Estimates, from a fitted model

ML-estimated Debye temperature θ_D [K]:
MnOsRh = 416
Yb10Si8Ge3 = 274
Ca3Pt4 (R-3) = 230
VZnAgO4 = 314
Sc0.32Ir2In1.68 = 263
MnNbTe2 = 184
Sn2CsSe6 = 147
Na6Mn3GeH2S3 = 304
ZnSb2TiCu2 = 286
CuEr0.02Ho0.98Sb2 = 213
PtSrSb = 210
Sn6Ti6Lu (P6/mmm) = 360
YbFBi = 179
GaAsIr = 265
GaS0.3Se0.7 = 220
Co0.35FeMg0.65BO4 = 633
Ti4Ru2O = 396
MgSi2Pd = 408
Sn0.2Bi1.8Os = 173
Ba0.658Sr0.282Fe4Sb12.08 = 290
Bi4Ni3Hf3 = 239
Y6Te2Pt = 214
YSbRh = 274
CaPd0.5Pt1.5 = 261
LaPt2P1.88Si0.12 = 276
RhBaAs5 (P4/mmm) = 241
InPtMn = 216
Sr2Cu2HfS5 = 281
Hg2CdBa2As2S2 = 182
RuEu = 189
Al0.844Mg0.2Ni0.904Pt0.048 = 453
PbSmLi = 234